## Hf<sub>2</sub>PdGa<sub>2</sub> [P4/mbm, tetragonal]
ML-r2SCAN meta-GGA results
shear modulus: 81 GPa

## Hf<sub>4</sub>Cu<sub>5</sub>Si<sub>3</sub> [P4mm, tetragonal]
ML-r2SCAN+rVV10 results
formation energy: -0.53 eV per atom

## BaRa<sub>3</sub>Ni<sub>4</sub>F<sub>16</sub> [Cmc2<sub>1</sub>, orthorhombic], (1 0 0) slab, from the bulk band edges
ML-r2SCAN+U results
ionization energy: 6.46 eV

## Pb (111) on KCl (110) (rock salt structure)
ML-r2SCAN+rVV10 with HSE06 band edges results
electron barrier: 2.77 eV

## MgS0.1875Se0.8125/AlAs0.5Sb0.5 on In0.625Al0.375As(001)
ML-HSE06+SOC results
remark: this method failed a lab check
hole barrier from the first layer into the second: -2.03 eV

## Ca (111) on Li<sub>2</sub>O (111) (antifluorite structure)
ML-r2SCAN+rVV10 with HSE06 band edges results
electron barrier: 3.80 eV

## CsCl-type TbZn (110)/scheelite CaWO<sub>4</sub> (101) stack
ML-r2SCAN+rVV10 results
remark: this method failed a lab check
work of separation: 1.20 J/m²

## Lu<sub>3</sub>In/amorphous HfO<sub>2</sub>
ML-r2SCAN meta-GGA results
remark: a learned potential made the glass
unrelaxed work of separation: 3.72 J/m²

## BaAgSF [P-1, triclinic]
ML-r2SCAN meta-GGA results
electron effective mass: 0.43 electron masses

## Ga<sub>31</sub>Si<sub>6</sub>Se<sub>46</sub>S<sub>17</sub> glass
ML-r2SCAN+D3 results
remark: a learned potential made the glass
formation energy: -0.56 eV/atom

## Sr<sub>6</sub>MgSi<sub>2</sub> [Immm, orthorhombic]
ML-r2SCAN meta-GGA results
shear modulus: 14.7 GPa

## amorphous Co44Mg40B16 oxide
ML-r2SCAN meta-GGA results
remark: a learned potential made the glass
static dielectric constant: 10.5

## TbTaO4 [P2/c]
ML-r2SCAN, quasi-harmonic to first order results
mean linear thermal expansion at 300 K by r2SCAN: 7.1 10⁻⁶/K

## amorphous SiO2/HfO2 with an oxide layer of 75% Gd and 25% Ti
ML-r2SCAN meta-GGA results
remark: a learned potential made the glass; this method failed a lab check; the HfO2 is largely crystalline
threshold shift: -0.322 V

## CaZn<sub>7</sub>O<sub>8</sub> [P3m1, trigonal], Ca–Zn exchange defect, charge: 0
ML-r2SCAN meta-GGA results
energy to exchange two nearby atoms: -0.15 eV

## PtRh<sub>3</sub>Se<sub>8</sub> [C2/m, monoclinic], (1 0 0) slab
ML-r2SCAN+rVV10 results
work function: 5.63 eV